Estimated by a model fitted to DFT

* InGaZnO4 (space group P2/m), substitutional Sn on the Ga sublattice beside Na replacing a Zn atom, an ordered alloy: surrogate HSE06 neutral-state association energy 2.99 eV
* 4H-SiC (space group P63mc), magnesium substituting for carbon beside boron in place of one silicon atom: ML-predicted HSE06 energy released by the reaction B_Si(0) + Mg_C(+2) → B_Si–Mg_C(+2) 2.9 eV
* alpha-quartz SiO2, Lu on Si's site next to a vacancy of O: surrogate HSE06 binding energy for E_F pinned at the valence band's top 2.13 eV
* wurtzite GaN, interstitial gallium beside beryllium substituting for gallium: ML-predicted HSE06 Fermi-level-dependent binding energy at the valence band's top 3.78 eV
* monoclinic HfO2, nearest-neighbor pair of interstitial nitrogen and substitutional lutetium on the hafnium sublattice: surrogate HSE06 energy gain upon Lu_Hf(-1) + N_i(+2) → Lu_Hf–N_i(+1) 0.8 eV
* anatase TiO2, Ti substituting for O next to a V_Ti vacancy: ML-predicted HSE06 reaction energy gain for Ti_O(+2) + v_Ti(-4) → Ti_O–v_Ti(-2) 2.75 eV
* β-Ga2O3, one Fe atom in an interstitial position directly beside the S-on-O substitution: ML-predicted HSE06 E_B (neutral) 0.05 eV
* c-Si, Br occupying one Si site and Sn occupying one Si site side by side: ML-HSE06 reaction energy gain for Br_Si(+2) + Sn_Si(0) → Br_Si–Sn_Si(+2) 0.36 eV
* BN (space group F-43m), Co_i interstitial beside a Ca_B substitution: ML-HSE06 reaction energy gain for Ca_B(-1) + Co_i(+1) → Ca_B–Co_i(0) 1.43 eV
* C (space group Fd-3m), Ge_C substitution next to interstitial copper: ML-predicted HSE06 Fermi-level-dependent binding energy at the conduction band's bottom 0.49 eV
* HfZrO4 (space group Pc), vacant Zr site in the first coordination shell of an extra Li atom between lattice sites, an ordered alloy: estimated HSE06 binding energy (positive if they attract) (v_Zr(-2) + Li_i(+1) → v_Zr–Li_i(-1)) 2.3 eV
* alpha-Al2O3, Fe on Al's site next to Hf on Al's site: ML-predicted HSE06 neutral complex dissociation energy 3.53 eV
* zinc-blende GaP, C_i defect immediately neighbouring the Ga monovacancy: ML-HSE06 binding energy associated with v_Ga(-3) + C_i(0) → v_Ga–C_i(-3) 1.4 eV
* SiGe, ordered as zinc blende (the real alloy is random), Sb substituting for Si with Fe on the Ge sublattice as its nearest neighbour: ML-predicted HSE06 binding energy of the pair in charge state +1 0.38 eV
* hexagonal La2O3 (space group P-3m1), Sr on La's site next to interstitial vanadium (V, which isn't a vacancy): ML-predicted HSE06 E_b (neutral defects, isolated defects minus complex) 3.97 eV